{"compound": "Ba7Cd3H15I2Br3", "space_group": "R3", "method": "ML-r2SCAN", "vibrational free energy at 600 K [meV/atom]": -68}
{"compound": "K6MgCl8 (potassium magnesium chloride)", "space_group": "Fm-3m", "method": "ML-r²SCAN+rVV10", "vibrational free energy at 600 K [meV/atom]": -187}
{"compound": "C24H20BBa", "space_group": "I-42m", "method": "ML-r²SCAN+rVV10", "vibrational free energy at 600 K [meV/atom]": 141}
{"compound": "AuSbSe4", "space_group": "I4/mcm", "method": "ML-r²SCAN+rVV10", "vibrational free energy at 600 K [meV/atom]": -214}
{"compound": "intermetallic UMn2Rh2", "space_group": "I4/mmm", "method": "ML-r2SCAN", "vibrational free energy at 600 K [meV/atom]": -188}
{"compound": "Ba4MoO6 (barium molybdenum oxide)", "space_group": "C2/c", "method": "ML-r²SCAN+U", "vibrational free energy at 600 K [meV/atom]": -122}
{"compound": "NaHf2RuO7 (sodium hafnium ruthenium oxide)", "space_group": "P3121", "method": "ML-r2SCAN", "vibrational free energy at 600 K [meV/atom]": -52}
{"compound": "Be4Al7Cu2Hg2Sb3Te13", "space_group": "P-1", "method": "ML-r2SCAN", "vibrational free energy at 600 K [meV/atom]": -172}
{"compound": "In8Si4SeS3", "space_group": "P-62m", "method": "ML-r²SCAN+rVV10", "vibrational free energy at 600 K [meV/atom]": -172}
{"compound": "Zr2NiRuP2 (zirconium nickel ruthenium phosphide)", "space_group": "I-42d", "method": "ML-r2SCAN", "vibrational free energy at 600 K [meV/atom]": -105}
{"compound": "Lu2Ti2O7", "space_group": "P21/c", "method": "ML-r2SCAN", "vibrational free energy at 600 K [meV/atom]": -53}
{"compound": "La3NdTe4O14", "space_group": "Pnma", "method": "ML-r2SCAN", "vibrational free energy at 600 K [meV/atom]": -85}
{"compound": "Mg14Hg2GeS17", "space_group": "R-3", "method": "ML-r2SCAN", "vibrational free energy at 600 K [meV/atom]": -121}
{"compound": "MgCo(TeO3)2", "space_group": "C2", "method": "ML-r²SCAN+U", "vibrational free energy at 600 K [meV/atom]": -63}
{"compound": "Tl2TiF6 (thallium titanium fluoride)", "space_group": "P-3m1", "method": "ML-r2SCAN", "vibrational free energy at 600 K [meV/atom]": -165}
{"compound": "NaF", "space_group": "Pm-3m", "method": "ML-r2SCAN", "vibrational free energy at 600 K [meV/atom]": -113}
{"compound": "AgSiAsS", "space_group": "R3m", "method": "ML-r2SCAN", "vibrational free energy at 600 K [meV/atom]": -148}
{"compound": "Cu2ZnSiTe2S2", "space_group": "C2", "method": "ML-r2SCAN", "vibrational free energy at 600 K [meV/atom]": -154}
{"compound": "MgCa2ZnSe4 (magnesium calcium zinc selenide)", "space_group": "I-4", "method": "ML-r²SCAN+rVV10", "vibrational free energy at 600 K [meV/atom]": -176}
{"compound": "intermetallic CaCu3", "space_group": "Pm-3m", "method": "ML-r2SCAN", "vibrational free energy at 600 K [meV/atom]": -181}
{"compound": "MnTaO4 (manganese tantalum oxide)", "space_group": "P-1", "method": "ML-r²SCAN+U", "vibrational free energy at 600 K [meV/atom]": -33}
{"compound": "Ge4H6CoO6", "space_group": "P21/c", "method": "ML-r²SCAN+U+rVV10", "vibrational free energy at 600 K [meV/atom]": 37}
{"compound": "KNaLiP7", "space_group": "P-1", "method": "ML-r²SCAN+rVV10", "vibrational free energy at 600 K [meV/atom]": -116}
{"compound": "Ba3CdBi2Te5 (barium cadmium bismuth telluride)", "space_group": "I4mm", "method": "ML-r²SCAN+rVV10", "vibrational free energy at 600 K [meV/atom]": -273}